Formula & Space group & Case & Theory & Ionization potential (IP) [eV] \\
\hline
KVCl6 & R-3 & (11-20) surface & ML-r2SCAN+rVV10 & 7.55 \\